Within an ML model of a dielectric-dependent hybrid + spin-orbit coupling, a β-(In0.125Ga0.875)2O3/β-AlIn0.25Ga0.75O3 heterostructure, coherently strained to (−201)-oriented β-AlIn0.25Ga0.75O3 (remark: this method failed a lab check) is found to have a barrier height for electrons going from β-In0.25Ga1.75O3 to β-AlIn0.25Ga0.75O3 of 0.67 eV.
a β-Al0.25In0.25Ga1.5O3/β-(Al0.75In0.25)2O3 heterostructure, coherently strained to (010)-oriented β-In0.25Ga1.75O3 was studied in an ML model of a dielectric-dependent hybrid + spin-orbit coupling (remark: this method failed a lab check), where its barrier height for electrons going from β-Al0.25In0.25Ga1.5O3 to β-Al1.5In0.5O3 equals 0.83 eV.